Estimates for ideal, clean interfaces

crystal, method, remark, work of separation [J/m²]
Fm-3m Co2MnSn(111) on Fm-3m TiN(100), surrogate r2SCAN+rVV10, -, 3.17
I41md NbAs(101) on Fm-3m Cu(111), surrogate r2SCAN+rVV10, -, 2.62
Pt(111)/LiTaO3(10−10), surrogate r2SCAN+rVV10, this method failed a lab check: a work of adhesion's change between two substrates, 1.17
Im-3m Fe(110) on Cmcm ZrSi2(021), surrogate r2SCAN+rVV10, -, 3.68
HgIn(10-14)/MgO(100) interface, surrogate r2SCAN+rVV10, this method failed a lab check: work of separation, 0.43
HfSi2(001)/GaSe(0001) [P63/mmc] interface, surrogate r2SCAN+rVV10, this method failed a lab check: work of separation, 0.36
VIr3(111)/Cr3C(010) interface, surrogate r2SCAN+rVV10, -, 6.36
Pt3Ge(101)/Pd(110) interface, surrogate r2SCAN+rVV10, -, 3.38
tetragonal ZrO2(100)/MoO3(100) interface, surrogate r2SCAN+rVV10, -, 0.63
Pnma Ni2Ge(001) on Pm-3m Fe4N(100), surrogate r2SCAN+rVV10, -, 4.37
CuZn(110)/ZnTiO3(10−14), surrogate r2SCAN+rVV10, this method failed a lab check: a work of adhesion's change between two substrates, 1.03
RuAl(110)/TiB(101), surrogate r2SCAN+rVV10, "this method has passed no lab check, and failed one on pairs that react", 4.02
TiSb2(112)/TiIr3(110) interface, surrogate r2SCAN+rVV10, -, 3.71
Mg(0001)/Ta2AlC(0001) interface, surrogate r2SCAN+rVV10, -, 3.55
ZrNi3(10-10)/MgGeP2(110) interface, surrogate r2SCAN+rVV10, this method failed a lab check: work of separation, 3.09
RuB2(001)/NbTe4(111) interface, surrogate r2SCAN+rVV10, -, 2.04
Ta5Si3(110)/WN(0001) interface, surrogate r2SCAN+rVV10, -, 6.06
Nb2Se(001)/MgAl2Se4(0001) interface, surrogate r2SCAN+rVV10, this method failed a lab check: work of separation, 0.36
CuAl2(110)/LiAlGe(110) interface, surrogate r2SCAN+rVV10, this method failed a lab check: work of separation, 1.47
CsBr(100)/RbIO3(11-20) interface, surrogate r2SCAN+rVV10, -, 0.28
Ru(10-11)/Bi2O2Se(112) interface, surrogate r2SCAN+rVV10, this method failed a lab check: work of separation, 2.13
MgPd(110)/HfMo2(110) interface, surrogate r2SCAN+rVV10, -, 3.35
BaNbO3(110)/ScAl3(111) interface, surrogate r2SCAN+rVV10, -, 1.49
I4/mmm Mn3Ga(001) on R3m MoS2(0001), surrogate r2SCAN+rVV10, this method failed a lab check: work of separation, 1.4
VTc(111)/MgSiN2(010) interface, surrogate r2SCAN+rVV10, this method failed a lab check: work of separation, 3
IrF3(01-12)/BaWO4(101) interface, surrogate r2SCAN+rVV10, -, 0.45
Nb4O5(201)/cubic La(111) interface, surrogate r2SCAN+rVV10, -, 2.14
Bi(0001)/TiO2(110) [P42/mnm] interface, surrogate r2SCAN+rVV10, this method failed a lab check: work of separation, 0.37
NiF2(100)/InGaSb2(112) [zincblende (110)] interface, surrogate r2SCAN+rVV10, -, 0.47
TiSi2(010) [Cmcm]/ErSb(100) interface, surrogate r2SCAN+rVV10, -, 1.84
P42/mnm MgF2(100) on I4/mmm Ba2SnO4(001), surrogate r2SCAN+rVV10, -, 0.27
Fm-3m Au(111) on Pmna PdP2O6(010), surrogate r2SCAN+rVV10, this method failed a lab check: work of separation, 0.46